Crystal, Symmetry, Functional, Phonon contribution to the static permittivity
SrGa2Si2O8, C2/c, ML-r2SCAN, 5.8
Ga9Al3O17, R3m, ML-r2SCAN, 8.8
Ca7N9Si2Ta, "P21/m, #11", ML-r2SCAN, 14.7
Rb2SnO3, Cmc21, ML-r2SCAN, 5.1
Cs2F6HMo, "P-1, #2", ML-r2SCAN+U and HSE06, 3.80
O6Pt3Zn, "Cmmm, #65", ML-r2SCAN, 5.5
Ba2Cu16O15Sn3, "P1, #1", ML-r2SCAN, 6.1
MnO9Si3Sr, "P-6c2, #188", ML-r2SCAN+U and HSE06, 5.1